Surrogate-model predictions

## LiTl(100)/Ti5Si3(10-10) junction
ML-r2SCAN+rVV10 results
work of separation: 2.25 J/m²

## TiW(100) [bcc (100)]/AuSn(10-11) junction
ML-r2SCAN+rVV10 results
work of separation: 3.42 J/m²

## SrCuAs(0001)/hexagonal CdS(11-20) junction
ML-r2SCAN+rVV10 results
work of separation: 1.39 J/m²

## P63/mmc Co(10-10) on I-4 Cu2ZnSnS4(001)
ML-r2SCAN+rVV10 results
remark: this method failed a lab check: work of separation
work of separation: 2.12 J/m²

## HfH2(101)/LaGa2(10-12) junction
ML-r2SCAN+rVV10 results
work of separation: 1.67 J/m²

## Fd-3m Bi2Ir2O7(110) on F-43m CdS(110)
ML-r2SCAN+rVV10 results
remark: this method failed a lab check: work of separation
work of separation: 1.21 J/m²

## bcc W(110)/WC(10-10) junction
ML-r2SCAN+rVV10 results
work of separation: 5.9 J/m²

## CdGeAs2(110)/BiInO3(100) junction
ML-r2SCAN+rVV10 results
work of separation: 1.16 J/m²

## Pt3Sn(111) on top of Ta2B(101)
ML-r2SCAN+rVV10 results
remark: this method has passed no lab check, and failed one on pairs that react
work of separation: 4.37 J/m²

## I41/amd Sn(110) on Fd-3m C(100)
ML-r2SCAN+rVV10 results
remark: this method failed a lab check: work of separation
work of separation: 3.15 J/m²

## HoN(100)/WSe2(0001) junction
ML-r2SCAN+rVV10 results
work of separation: 0.46 J/m²

## Pm-3n Mo3Ga(100) on P63mc MgTe(11-20)
ML-r2SCAN+rVV10 results
remark: this method failed a lab check: work of separation
work of separation: 1.52 J/m²

## LaCu2(0001)/ScAl3N4(010) [wurtzite (11-20)] junction
ML-r2SCAN+rVV10 results
remark: this method failed a lab check: work of separation
work of separation: 1.63 J/m²

## Pd3Sn(100)/SrZnO2(001) junction
ML-r2SCAN+rVV10 results
remark: this method failed a lab check: work of separation
work of separation: 1.65 J/m²

## tetragonal YSi2(101)/Pb2O3(100) junction
ML-r2SCAN+rVV10 results
remark: this method failed a lab check: work of separation
work of separation: 2.73 J/m²

## ZrSi2(010)/Sr2NBr(10-11) junction
ML-r2SCAN+rVV10 results
remark: this method failed a lab check: work of separation
work of separation: 0.73 J/m²